A fitted model's guesses for materials that may not exist (not simulated directly).

Q: What does ML-DFT (r2SCAN) give for the (112) facet of Au12FeVAl2 in No. 123?
A: The work function Φ is 4.83 eV.

Task: estimate the ML-r2SCAN with hybrid band edges result for amorphous Ga2Mg2O5 in contact with 1L-WSe2 (remark: a learned potential made the glass; this method failed a lab check).
Answer: conduction band step from WSe2 to Ga2Mg2O5 0.86 eV

Task: estimate the ML-DFT (r2SCAN) result for the (11-2) surface of Pd5Sb in C2/m.
Answer: specific surface energy 1.26 J m⁻²

Task: estimate the ML model of the study of a defect (r2SCAN, against HSE06's band edges) result for Cd on Si's site in TiCdSiSnO6 in P321 (remark: further charges may be stable).
Answer: E_form (mid-gap Fermi level, growth conditions favoring the defect) 2.37 eV

Q: What does ML-r2SCAN+rVV10 give for PdRb2Se2 in No. 71?
A: The E_f is -1.06 eV/atom.

Q: What does ML-r2SCAN+U give for Ca and Ti on each other's sites in CaTi3O7 in Pnma (charge: 0)?
A: The E_f (close antisite pair) is 2.24 eV.

Q: What does ML-HSE06 + spin-orbit coupling give for an In0.0625Al0.9375As0.6875Sb0.3125/Al0.5In0.5As heterostructure, pseudomorphic on CdS0.625Se0.375(110) (remark: this method failed a lab check)?
A: The conduction band step from In0.0625Al0.9375As0.6875Sb0.3125 to In0.5Al0.5As is -0.49 eV.

Q: What does ML-r2SCAN+rVV10 give for AuKTe2Se4 in No. 166?
A: The E_f is -0.27 eV/atom.

Q: What does ML-r2SCAN with HSE06 band edges give for MoN on Si(110) (remark: this method failed a lab check)?
A: The Schottky barrier Φn is 0.39 eV.

Q: What does ML-hybrid DFT (HSE06) give for a magnesium substitutional on aluminum (Mg(Al)) in AlGa3As4 in No. 215 (remark: further charges may be stable)?
A: The acceptor level (-/0) above Ev is 0.04 eV.

Q: What does ML-hybrid DFT (HSE06) give for amorphous Si83Er13Y4 oxide (remark: a learned potential made the glass)?
A: The predicted band gap (tail states included) is 5.92 eV.

Q: What does ML-PBEsol + spin-orbit coupling give for Au11Na10Ba in No. 12?
A: The bulk resistivity at room temperature is 25.9 μΩ cm.